Surrogate-model predictions

With ML-r2SCAN, we obtain for B migration by the interstitial mechanism in HfO2 in P21/c (monoclinic, charge +1) a migration barrier of 1.34 eV.
With surrogate HSE06, we obtain for the K_i defect paired with one B atom in place of a host C atom at nearest-neighbour distance in 3C-SiC (remark: shallow levels aren't counted) a ε(+1/0) referenced to the valence band edge of 0.29 eV.